Approximate values: calculated results with some random noise added.

Going by approximate r²SCAN, the ΔE relative to the closest pair (lowest found, q = -1, d = 5.67 Å) for a Sn–Cu defect pair (SnGa–CuGa) in zinc-blende GaAs (F-43m) should be about 0.09 eV.
Estimated ΔE relative to the closest pair (lowest found, q = -1, d = 2.52 Å) for a Si–B defect pair (SiC–BC) in diamond (C) (approximate r²SCAN): about -1.29 eV.
Applied to a N–Cd defect pair (NP–CdGa) in zinc-blende GaP (F-43m), approximate r²SCAN gives the ΔE relative to the closest pair (lowest found, q = -1, d = 4.52 Å) as about 0.52 eV.
With exchange and correlation described by approximate r²SCAN, the ΔE relative to the closest pair (lowest found, q = -1, d = 4.37 Å) for a C–B defect pair (CN–BAl) in wurtzite AlN (P63mc) is 0.34 eV.
In the approximate r²SCAN description of a vacancy–Re defect pair (VS–ReW) in 2H-WS2 (P63/mmc), the ΔE relative to the closest pair (lowest found, q = +1, d = 3.96 Å) is about 0.1 eV.
Turning to a Mg–F defect pair (MgHf–FO) in ordered Hf0.5Zr0.5O2 (Pc, chemically ordered alloy), the approximate r²SCAN ΔE relative to the closest pair (lowest found, q = -1, d = 4.74 Å) amounts to about 0.7 eV.
The approximate r²SCAN ΔE relative to the closest pair (lowest found, q = -1, d = 3.23 Å) for a Sc–C defect pair (ScGa–CN) in hexagonal GaN is -0.5 eV.
The entry for a N–N defect pair (NO–NO) in monoclinic HfO2 (P21/c) records the approximate r²SCAN ΔE relative to the closest pair (lowest found, q = -2, d = 3.84 Å) as -0.28 eV.
In approximate r²SCAN, the ΔE relative to the closest pair (lowest found, q = -3, d = 4.56 Å) associated with a Sr–Ga defect pair (SrZr–GaZr) in m-ZrO2 is 0.3 eV.
